Approximate values from a learned model for possibly hypothetical materials (not first-principles results)

Compound, Space group, Case, Method, E_vac − E_VBM [eV]
Mg5Zn2O7 (magnesium zinc oxide), C2/m, (110) surface plane, ML-DFT (r2SCAN), 5.18
Mg3Gd14O24, P-3m1, (10-10) surface, ML-DFT (r2SCAN), 4.90
Cs3LaI6 (cesium lanthanum iodide), P42/m, (121) surface plane, ML-DFT (r2SCAN), 5.78
Cr12Pb6O27Cl4F2, C2, (001) surface, ML-r2SCAN+U+rVV10, 6.19